Read every value below as a machine-learned estimate of what the stated method would give, not as a calculation or measurement. Some random noise has been added.

Q: What is the estimated r²SCAN dopant segregation energy (best interface site relative to the semiconductor interior, negative if the interface is preferred) for the Ir2Si/Ge(110) interface with Mg substituting for Ge (remark: an idealized interface)? A: -2.4 eV.
Note that the estimated r²SCAN segregation energy (final minus initial energy as the dopant leaves the semiconductor interior for the best interface site) for the Na interstitial at the interface that Si(110) forms with HfOs (remark: an idealized interface) is about -0.5 eV.
The predicted interfacial segregation energy for an extra Al atom between lattice sites at the plane of contact between alpha-FeSi2 and Si(001) (remark: an idealized interface), using estimated r²SCAN, is about -2.51 eV.
For the dopant segregation energy of the WSi2/Si(001) heterointerface hosting an interstitial Zr atom (remark: an idealized interface), estimated r²SCAN yields -2.9 eV.
The estimated r²SCAN energy of segregation (dopant at the optimal interface site minus dopant in the semiconductor) for substitutional Ga at the boundary between Si(001) and a film of Ni4B3 (remark: an idealized interface) is about -1.4 eV.
The estimated r²SCAN result for the dopant segregation energy (best interface site relative to the semiconductor interior, negative if the interface is preferred) of NbAl3 on Si(001) with the N-on-Si substitution at the interface (remark: an idealized interface) is -2.1 eV.
Property: interfacial segregation energy (energy at the preferred interface site, taking the semiconductor interior as zero); system: Li at an interstitial site at the boundary between Si(110) and a film of Nb2Se3 (remark: an idealized interface); estimated r²SCAN value: -1.6 eV.
